Provenance: each value below was estimated by a machine-learned model emulating the named method, and none was calculated or measured. Some random noise has been added.

Next is Ag(001) on Ta₂B(101) (CuAl2 structure) with 11.5 Zr atoms per square nanometre where the two meet (remark: not checked against measurements), where ML-predicted r2SCAN puts the interfacial work of separation at 2.3 J/m².
With exchange and correlation described by ML-predicted r2SCAN, the interfacial segregation energy (energy at the preferred interface site, taking the semiconductor interior as zero) for N occupying one Si site sitting between the Y₂Au (relaxed from COD 2018284) film and the Si(001) surface (remark: an idealized interface) is -3.3 eV.
Method: ML-predicted r2SCAN; property: segregation energy (best interface site versus semiconductor bulk, negative values favour pile-up); structure: Nb at an interstitial site at the interface between YCu₂ and Si(111) (remark: an idealized interface); value: -1.5 eV.
If you need the interfacial dopant segregation energy for a substitutional N atom at the Si(111) face beneath a layer of Hf₅Si₃ (remark: an idealized interface), ML-predicted r2SCAN gives -3.76 eV.
In the case of the H-In pair (HGe–InGe) in Ge, the E$_{bind}$ for neutral pair from neutral constituents (> 0 is attractive) from ML-predicted HSE06 is about 1.10 eV.
Entry for SnO₂(100) (rutile structure) coated with Au(001), with 9.9e14 atoms/cm² of S at the boundary (remark: not checked against measurements): ML-predicted r2SCAN impurity-modified work of separation = about 0.13 J/m².
Modelling Ir(001) deposited over C at a dose of 4.3e14 cm^-2 on ZrO2-terminated BaZrO₃(001) (cubic perovskite structure) (remark: this method failed a lab check: a work of adhesion's change between two substrates) with ML-predicted r²SCAN+rVV10, one finds that the work of adhesion (energy per area to part the interface into relaxed surfaces, leaving the impurity where the energy is lower) is 1.58 J/m².
For the complex binding energy (positive = bound) for neutral defects for Pt on In's site next to interstitial Fe in bixbyite In2O3 (Ia-3), the ML-predicted HSE06 value is 0.0 eV.
In the case of a complex of an yttrium substitutional and a tantalum interstitial defect in Si-I, the complex binding energy for neutral pair from neutral constituents (energy released on pairing) from ML-predicted HSE06 is 2.6 eV.
Note that the ML-predicted HSE06 attachment energy (one extra neutral interstitial joining a neutral cluster, positive if bound) for the Na interstitial bound to a vacancy whose nearest neighbours include three Mg in germanium is 1.5 eV.
Within the ML-predicted HSE06 approximation, the complex binding energy for neutral pair from neutral constituents (isolated defects minus complex) for Si on La's site next to interstitial Ta in hexagonal La2O3 (P-3m1) takes the value about 2.27 eV.
With ML-predicted r2SCAN, the dopant segregation energy (best interface site relative to the semiconductor interior, negative if the interface is preferred) for substitutional In on the Si site at the interface of Si(001) with an overlayer of MoN (rock salt) (remark: an idealized interface) is -1.1 eV.
The ML-predicted HSE06 data give the pairing energy for neutral pair from neutral constituents (positive if bound) for the nitrogen-carbon pair (Nᵢ–C_As) in CuAu-I ordered In₀.₅Ga₀.₅As (P4̄m2, #115, modeled as an ordered alloy) as 2.75 eV.
